Machine-learning estimates for real and hypothetical materials (not calculations)

ML-r2SCAN with spin–orbit coupling predicts that lanthanum orthovanadate (LaVO4) (Pbcn, no. 60) has a spin-splitting parameter α of the conduction band of 0.0000 eV Å. ML-r2SCAN+rVV10 with HSE06 band edges predicts that nitrogen replacing tellurium (NTe) in barium ditelluride (BaTe2) (I4/mcm, no. 140) (growth conditions giving the lowest defect formation energy) (remark: further charges may be stable) has a defect formation energy of the -1 charge state for EF at the valence band edge of 4.62 eV.